Machine-learning estimates, not calculations

When tetragonal Ba2OTe(001)/hexagonal MoS2(0001) is calculated with estimated r2SCAN+rVV10, the interface separation energy is 0.36 J m-2.
When orthorhombic ScSi(010)/tetragonal Ba2ZnN2(101) is calculated with estimated r2SCAN+rVV10 (remark: this method failed a lab check: work of separation), the interface separation energy is 1.31 J m-2.
When F-43m InSb(110) on R-3m CuRhO2(10-14) is calculated with estimated r2SCAN+rVV10, the interface separation energy is 1.6 J m-2.
When orthorhombic LaRh(001)/hexagonal VB2(10-12) is calculated with estimated r2SCAN+rVV10, the interface separation energy is 2.97 J m-2.
When cubic ScPt3(100)/cubic FeCo(110) is calculated with estimated r2SCAN+rVV10, the interface separation energy is 3.98 J m-2.
When tetragonal MgF2(110)/cubic Ar(111) is calculated with estimated r2SCAN+rVV10, the interface separation energy is 0.14 J m-2.
We ran estimated r2SCAN+rVV10 on Zr(0001) on a Pd2Si(11−21) substrate (remark: this method has passed no lab check, and failed one on pairs that react) and found that its work of interfacial separation per unit area is 3.86 J m-2.
We ran estimated r2SCAN+rVV10 on P63/mmc Hf(0001) on I4/mcm Mo5Si3(101) and found that its interface separation energy is 4.47 J m-2.